Estimates for ideal, clean interfaces

rhombohedral NaLuS2(10-14) covered by cubic SrF2(110)
functional: ML-predicted r2SCAN+rVV10
work of separation: 0.86 J m-2

orthorhombic YGe(001) covered by tetragonal ZrAl3(001)
functional: ML-predicted r2SCAN+rVV10
work of separation: 1.93 J m-2

orthorhombic HfSi2(010) covered by body-centered cubic Ta(100)
functional: ML-predicted r2SCAN+rVV10
work of separation: 4.46 J m-2

monoclinic SrGa4O7(100) covered by hexagonal Ru(10-11)
functional: ML-predicted r2SCAN+rVV10
remark: this method failed a lab check: work of separation
work of separation: 2.54 J m-2

I4/mcm CuAl2(101) on Fm-3m YSb(100)
functional: ML-predicted r2SCAN+rVV10
work of separation: 1.22 J m-2

cubic Mo3Si(110) covered by face-centered cubic Al(110)
functional: ML-predicted r2SCAN+rVV10
work of separation: 4.67 J m-2

cubic CdS(100) covered by chalcopyrite CuAlTe2(001)
functional: ML-predicted r2SCAN+rVV10
work of separation: 1.68 J m-2

Fm-3m KI(110) on F-43m ZnSe(110)
functional: ML-predicted r2SCAN+rVV10
work of separation: 0.26 J m-2

orthorhombic PdF4(010) covered by oP10-CrB4(001)
functional: ML-predicted r2SCAN+rVV10
remark: this method failed a lab check: work of separation
work of separation: 5.62 J m-2

tetragonal ZrS(001) covered by body-centered cubic Ra(110)
functional: ML-predicted r2SCAN+rVV10
work of separation: 0.77 J m-2

P21/m ZrTe3(001) on P63/mmc MoSe2(0001)
functional: ML-predicted r2SCAN+rVV10
remark: this method failed a lab check: work of separation
work of separation: 0.3 J m-2

rutile-type RuO2(101) covered by cubic YMg(111)
functional: ML-predicted r2SCAN+rVV10
work of separation: 7.09 J m-2

rhombohedral Zr3O(0001) covered by α-Ga(001)
functional: ML-predicted r2SCAN+rVV10
work of separation: 3.23 J m-2

hexagonal Hf3Al3C5(0001) covered by body-centered cubic Li(100)
functional: ML-predicted r2SCAN+rVV10
work of separation: 1.67 J m-2

tetragonal Pt2Si(112) covered by tetragonal FePt(001)
functional: ML-predicted r2SCAN+rVV10
work of separation: 4 J m-2

P3121 GeO2(10-10) on Pmc21 AlGaN2(100) [wurtzite (11-20)]
functional: ML-predicted r2SCAN+rVV10
work of separation: 3.43 J m-2